# Machine-learning estimates for known or invented materials (not simulated directly)

[ML-r2SCAN with HSE06's shift] non-crystalline ZrLaON (23.8 at.% Zr, 13.4 at.% La, 52.7 at.% O and 10 at.% N) (remark: a learned potential made the glass; this method failed a lab check): predicted Tauc band gap = 3.73 eV
[ML-r2SCAN with HSE06's shift] non-crystalline aluminum zinc oxide (Zn/(Al+Zn) = 0.16) (remark: a learned potential made the glass; this method failed a lab check): predicted Tauc band gap = 4.67 eV
[ML-r2SCAN with HSE06's shift] non-crystalline Si–Sb–Se (19 at.% Si, 4 at.% Sb and 77 at.% Se) (remark: a learned potential made the glass; this method failed a lab check): predicted Tauc band gap = 1.72 eV
[ML-r2SCAN with HSE06's shift] non-crystalline boron zinc silicon zirconium oxide (Zn/(B+Zn+Si+Zr) = 0.18, Si/(B+Zn+Si+Zr) = 0.12, Zr/(B+Zn+Si+Zr) = 0.12) (remark: a learned potential made the glass; this method failed a lab check): predicted Tauc band gap = 5.87 eV
[ML-r2SCAN with HSE06's shift] non-crystalline silicon barium oxide (Ba/(Si+Ba) = 0.04) (remark: a learned potential made the glass; this method failed a lab check): predicted Tauc band gap = 7.36 eV
[ML-r2SCAN with HSE06's shift] non-crystalline Ge–Se–S (18 at.% Ge, 58 at.% Se and 24 at.% S) (remark: a learned potential made the glass; this method failed a lab check): predicted Tauc band gap = 1.88 eV
[ML-r2SCAN with HSE06's shift] non-crystalline tantalum phosphorus boron oxide (P/(Ta+P+B) = 0.29, B/(Ta+P+B) = 0.1) (remark: a learned potential made the glass; this method failed a lab check): predicted Tauc band gap = 4.78 eV
[ML-r2SCAN with HSE06's shift] non-crystalline TiBaON (27.8 at.% Ti, 9.3 at.% Ba, 59.2 at.% O and 3.8 at.% N) (remark: a learned potential made the glass; this method failed a lab check): predicted Tauc band gap = 3.94 eV